Machine-learned estimates follow: all values approximate what the named method would give, and none is a calculation or measurement. Some random noise has been added.

In this work, the dopant segregation energy for an interface between Hf₂Si and Ge(100) containing sulfur at a site normally held by Ge (remark: an idealized interface) at the ML-predicted DFT (r2SCAN) level is -3.37 eV.
Question: For silicon on a host lattice site at an interface site in the ZrPt₃ (relaxed from COD 1522858)/Ge(110) stack (remark: an idealized interface), what is the segregation energy (minimum dopant energy over interface sites minus its energy within the semiconductor) in ML-predicted DFT (r2SCAN)? Answer: -0.2 eV.
The ML-predicted DFT (r2SCAN) prediction for the energy of segregation (dopant at the optimal interface site minus dopant in the semiconductor) of a single silver interstitial at the interface of Sc₅Pb₃ on Ge(100) (remark: an idealized interface) is -1.7 eV.
[ML-predicted DFT (r2SCAN)] The interface segregation energy (lowest-energy interface site minus semiconductor bulk site) for boron at a site normally held by Si sitting between the ScP film and the Si(100) surface (remark: an idealized interface) is about -0.64 eV.
ML-predicted DFT (r2SCAN) puts the minimum segregation energy (interface minus semiconductor interior, at the most favourable site) for a single tin atom replacing Si at an interface site in the LaGe/Si(100) stack (remark: an idealized interface) at -1.0 eV.
When substitutional magnesium placed at the Re (hcp)-on-Si(111) interface (remark: an idealized interface) is treated with ML-predicted DFT (r2SCAN), the interface segregation energy is -3.1 eV.
For the Ni₃Si/SiGe(100) interface with the Mg_Si substitutional defect (remark: an idealized interface), we find the ML-predicted DFT (r2SCAN) interfacial dopant segregation energy to be -2.1 eV.
Going by ML-predicted DFT (r2SCAN), the interface segregation energy for the In_Si substitutional defect at the plane of contact between CuGa₂ and Si(111) (remark: an idealized interface) should be -0.72 eV.
Result for PdSi (MnP type) on Ge(100) with the Ti_i defect at the interface (remark: an idealized interface), ML-predicted DFT (r2SCAN) level, minimum segregation energy (interface minus semiconductor interior, at the most favourable site): about -2.7 eV.
ML-predicted DFT (r2SCAN) dopant segregation energy (best interface site relative to the semiconductor interior, negative if the interface is preferred) for one zinc atom in place of a host Ge atom at the interface between La₂Ni₃ and Ge(110) (remark: an idealized interface): -1.09 eV.
Using ML-predicted DFT (r2SCAN), we find that the segregation energy (best interface site versus semiconductor bulk, negative values favour pile-up) for one nickel atom in an interstitial position at the WSi₂ (MoSi2 type)/SiGe(100) interface (remark: an idealized interface) is -1.5 eV.
